Formula	Symmetry	System	Method	Remark	Result
RbSn₂LaCl₈	P2/m	-	ML-r2SCAN+rVV10	-	electron DOS effective mass 3 m_0
Ag3Mn4F12	P321	-	ML-r2SCAN	-	Debye temperature θD from the average phonon frequency 406 K
Ba₂SbCl	R3̄m	300 K	ML-r2SCAN+rVV10	-	κL,c 1.4 W m⁻¹ K⁻¹
Ru3Au2	P-3m1	-	ML-r2SCAN	probably metallic, and in good metals electrons carry most of the heat	theoretical minimum κL 0.80 W m⁻¹ K⁻¹